{"formula": "amorphous Y0.59Si0.31Ti0.1O1.348N0.238", "xc": "ML-hybrid DFT (HSE06)", "remark": "a learned potential made the glass", "predicted gap with tail states [eV]": 3.97}
{"formula": "amorphous Ga37Se45Te18", "xc": "ML-r2SCAN+D3", "remark": "a learned potential made the glass", "predicted gap without tail states [eV]": 1.63}